Surrogate-model predictions

C2/m NbTe2(20-1) on R-3m Sr3V2O8(0001) by ML-predicted r²SCAN+rVV10 (remark: this method failed a lab check: work of separation) => work per unit area to separate the interface into two free surfaces 0.38 J/m²
rubidium sulfide (111) with a platinum(110) overlayer by ML-predicted r²SCAN+rVV10 (remark: this method failed a lab check: work of separation) => work per unit area to separate the interface into two free surfaces 0.94 J/m²
ilmenite-type calcium stannate (01-12) with a monoclinic alumina(100) overlayer by ML-predicted r²SCAN+rVV10 => work per unit area to separate the interface into two free surfaces 1.74 J/m²
bismuth oxyiodide (001) with a Si3Ge(210) [diamond structure (310)] overlayer by ML-predicted r²SCAN+rVV10 => work per unit area to separate the interface into two free surfaces 0.38 J/m²
Ca4P2O(001) with a tungsten monoboride (112) overlayer by ML-predicted r²SCAN+rVV10 (remark: this method failed a lab check: work of separation) => work per unit area to separate the interface into two free surfaces 1.7 J/m²
monoclinic molybdenum dioxide (10-1) with a pentatungsten trisilicide (101) overlayer by ML-predicted r²SCAN+rVV10 => work per unit area to separate the interface into two free surfaces 2.8 J/m²
SrBi2O4(100) with a gold(111) overlayer by ML-predicted r²SCAN+rVV10 (remark: this method failed a lab check: work of separation) => work per unit area to separate the interface into two free surfaces 0.55 J/m²
Zr5Te4(100) with a scandium monosilicide (010) overlayer by ML-predicted r²SCAN+rVV10 => work per unit area to separate the interface into two free surfaces 0.99 J/m²
lanthanum hafnate (110) with a copper(110) overlayer by ML-predicted r²SCAN+rVV10 (remark: this method failed a lab check: work of separation) => work per unit area to separate the interface into two free surfaces 0.89 J/m²
nickel monosilicide (011)–silver(001) interface by ML-predicted r²SCAN+rVV10 (remark: this method has passed no lab check, and failed one on pairs that react) => reversible work per unit area to separate the interface into two free surfaces 2.21 J/m²
palladium silicide (10-10) with a MgPd(100) overlayer by ML-predicted r²SCAN+rVV10 => work per unit area to separate the interface into two free surfaces 3.2 J/m²
KPrS2(0001) with a Co2MnSn(111) overlayer by ML-predicted r²SCAN+rVV10 (remark: this method failed a lab check: work of separation) => work per unit area to separate the interface into two free surfaces 0.57 J/m²
Pnma Sr2Si(100) on I4/mmm SrO2(001) by ML-predicted r²SCAN+rVV10 => work per unit area to separate the interface into two free surfaces 0.81 J/m²
ZrCoBi(100) with a tetracalcium trialuminate (100) overlayer by ML-predicted r²SCAN+rVV10 => work per unit area to separate the interface into two free surfaces 1.24 J/m²
rhombohedral lanthanum aluminate (10-14) with a KHgF3(100) overlayer by ML-predicted r²SCAN+rVV10 => work per unit area to separate the interface into two free surfaces 2.47 J/m²
Pnnm PtGe2(110) on Fm-3m KCl(100) by ML-predicted r²SCAN+rVV10 (remark: this method failed a lab check: work of separation) => work per unit area to separate the interface into two free surfaces 0.25 J/m²
body-centered cubic tungsten(110) with a Zr3Te(100) overlayer by ML-predicted r²SCAN+rVV10 => work per unit area to separate the interface into two free surfaces 3.47 J/m²
dimolybdenum nitride (100)–cobalt aluminide (110) interface by ML-predicted r²SCAN+rVV10 (remark: this method has passed no lab check, and failed one on pairs that react) => reversible work per unit area to separate the interface into two free surfaces 3.49 J/m²
P4/mmm NbRu(101) on I4/mmm Hf3Te2(001) by ML-predicted r²SCAN+rVV10 => work per unit area to separate the interface into two free surfaces 1.46 J/m²
cesium azide (100) with a magnesium(0001) overlayer by ML-predicted r²SCAN+rVV10 (remark: this method failed a lab check: work of separation) => work per unit area to separate the interface into two free surfaces 0.43 J/m²
tetragonal germanium dioxide (100) with a niobium(100) overlayer by ML-predicted r²SCAN+rVV10 (remark: this method failed a lab check: work of separation) => work per unit area to separate the interface into two free surfaces 3.91 J/m²
platinum diselenide (0001) with a platinum manganese (110) overlayer by ML-predicted r²SCAN+rVV10 => work per unit area to separate the interface into two free surfaces 1.43 J/m²
Fm-3m Rh(111) on P-3m1 Ba3MgNb2O9(11-20) by ML-predicted r²SCAN+rVV10 (remark: this method failed a lab check: work of separation) => work per unit area to separate the interface into two free surfaces 1.47 J/m²
tantalum arsenide (103) with a niobium triselenide (10-1) overlayer by ML-predicted r²SCAN+rVV10 => work per unit area to separate the interface into two free surfaces 0.51 J/m²
palladium monotelluride (0001) with a thulium(0001) overlayer by ML-predicted r²SCAN+rVV10 => work per unit area to separate the interface into two free surfaces 3.62 J/m²
C2/m Sr2Ru3O10(10-1) on P-6m2 TaN(10-10) by ML-predicted r²SCAN+rVV10 => work per unit area to separate the interface into two free surfaces 2.54 J/m²
indium bismuthide (001) with an erbium antimonide (100) overlayer by ML-predicted r²SCAN+rVV10 => work per unit area to separate the interface into two free surfaces 0.55 J/m²
calcium selenide (100) with an Ir3Si4(100) overlayer by ML-predicted r²SCAN+rVV10 (remark: this method failed a lab check: work of separation) => work per unit area to separate the interface into two free surfaces 0.79 J/m²
copper(I) sulfide (101) with an aluminum arsenide (110) overlayer by ML-predicted r²SCAN+rVV10 => work per unit area to separate the interface into two free surfaces 0.88 J/m²
YPt2(110) with an ytterbium(100) overlayer by ML-predicted r²SCAN+rVV10 => work per unit area to separate the interface into two free surfaces 3.09 J/m²
molybdenum trioxide (100) with a lithium cyanamide (101) overlayer by ML-predicted r²SCAN+rVV10 => work per unit area to separate the interface into two free surfaces 0.46 J/m²
AuZn(100) with a magnesium(0001) overlayer by ML-predicted r²SCAN+rVV10 => work per unit area to separate the interface into two free surfaces 2.24 J/m²